SrZr3N4 in C2/m, (001) surface
functional: ML-r2SCAN
surface formation energy: 1.04 J/m2

trigonal LaSc2O2N (01-11) surface in P-3m1
functional: ML-r2SCAN
surface formation energy: 1.18 J/m2

orthorhombic Ga2GeO5 (1 1 1) surface in Pbcm
functional: ML-r2SCAN
surface formation energy: 1.04 J/m2

orthorhombic Cs3BrI2 (0 0 1) surface in Immm
functional: ML-r2SCAN+rVV10
surface formation energy: 0.18 J/m2

monoclinic CoPdSe4 (1 0 -1) surface in P21/c
functional: ML-r2SCAN+rVV10
surface formation energy: 0.64 J/m2

rhombohedral Ga6SiGeSe12 (01-12) surface in R-3m
functional: ML-r2SCAN+rVV10
surface formation energy: 0.26 J/m2

orthorhombic SrNiSn (1 0 1) surface in Pnma
functional: ML-r2SCAN
surface formation energy: 0.59 J/m2

orthorhombic Fr2PtS2 (1 5 0) surface in Immm
functional: ML-r2SCAN+rVV10
surface formation energy: 0.45 J/m2

monoclinic CuZr32Te31 (1 0 0) surface in Cm
functional: ML-r2SCAN
surface formation energy: 0.83 J/m2

orthorhombic AuRuSn (0 1 0) surface in Pnma
functional: ML-r2SCAN
surface formation energy: 1.04 J/m2

rhombohedral CaLa7Al8Sn7Ge (0001) surface in R3m
functional: ML-r2SCAN
surface formation energy: 0.85 J/m2

monoclinic AlCu7Si6 (1 0 -1) surface in P21/m
functional: ML-r2SCAN
surface formation energy: 1.06 J/m2

tetragonal Cs2Na4O (1 0 7) surface in I4/mmm
functional: ML-r2SCAN
surface formation energy: 0.11 J/m2

rhombohedral Ba12MgIn7 (01-12) surface in R-3
functional: ML-r2SCAN
surface formation energy: 0.42 J/m2

orthorhombic Ca2NiFeN2 (0 0 1) surface in Pmmm
functional: ML-r2SCAN
surface formation energy: 1.31 J/m2

rhombohedral Co2Se3 (01-12) surface in R-3c
functional: ML-r2SCAN
surface formation energy: 0.68 J/m2